Predictions of a model fitted to DFT for possibly hypothetical materials (not calculations):

ML-HSE06 run on NiPtS2Cl2 in Pc finished: high-frequency relative permittivity = 6.86
ML-HSE06 run on monoclinic Sr2VO(PO4)2 in Cc finished: high-frequency relative permittivity = 3.18
ML-r2SCAN run on monoclinic Cs2Sb4S7 in P21/c finished: high-frequency dielectric constant ε∞ (r2SCAN) = 6.64
ML-HSE06 run on orthorhombic MgSeO3 in Pbca finished: high-frequency relative permittivity = 3.10
ML-r2SCAN run on CsSO2F in Pnma finished: high-frequency dielectric constant ε∞ (r2SCAN) = 2.29
ML-HSE06 run on rhombohedral HgZn2S3 in R-3c finished: high-frequency relative permittivity = 5.94
ML-HSE06 run on rhombohedral ordered SnTe0.75Se0.25 in R3m finished: high-frequency relative permittivity = 29.3
ML-r2SCAN run on hexagonal LaSiO3F in P-62c finished: high-frequency relative permittivity = 3.12
ML-r2SCAN run on rhombohedral ordered Mg0.5Zn0.3Cd0.2S in R-3m finished: high-frequency dielectric constant ε∞ (r2SCAN) = 5.52
ML-r2SCAN run on GdAgTiO4 in P4/nmm finished: high-frequency relative permittivity = 5.23
ML-r²SCAN and r²SCAN+rVV10 run on orthorhombic Rb2HfS3 in Cmcm finished: high-frequency relative permittivity = 4.08
ML-HSE06 run on monoclinic KCuPdS5 in P21/m finished: high-frequency relative permittivity = 5.89
ML-r2SCAN run on rhombohedral ZnGaAlGeP4 in R-3 finished: high-frequency dielectric constant ε∞ (r2SCAN) = 9.4
ML-HSE06, on the structure from r²SCAN run on tetragonal BaSc2MgO5 in I4/mcm finished: optical dielectric constant ε∞ calculated with HSE06 = 3.94
ML-r2SCAN run on monoclinic Sn3Se2I2 in C2/m finished: high-frequency dielectric constant ε∞ (r2SCAN) = 11.8
ML-HSE06 run on trigonal CaMgZnF6 in P-31c finished: high-frequency relative permittivity = 2.02